# Learned estimates of DFT results (not calculations)

When TaVMoIr [No. 216] is calculated with ML-r²SCAN, the ħω_p is 3.97 eV.

When NdTiTe3 [No. 12] is calculated with ML-r²SCAN+rVV10, the ħω_p is 0.85 eV.